Estimated by a model fitted to DFT

Q: What does ML-r²SCAN+rVV10 give for a film of monoclinic Co₂Al₉(011) on face-centered cubic Au(100)?
A: The work of separation W_sep is 3.12 J m-2.

Task: estimate the ML-r²SCAN+rVV10 result for a film of hexagonal Sc₂O₂S(0001) on rhombohedral MgB₉N(0001).
Answer: work of separation W_sep 1.2 J m-2